Estimated by a model fitted to DFT

When vacancy-assisted diffusion of substitutional Zn on Ag sites in fcc elemental silver (Fm-3m, #225) is calculated with ML-r2SCAN, the migration barrier is 0.59 eV.
When Sr on Ga's site next to Zn on Ga's site in wurtzite GaN (P63mc) is calculated with surrogate HSE06, the complex binding energy for Fermi energy at the valence band edge (> 0 is attractive) is 0.78 eV.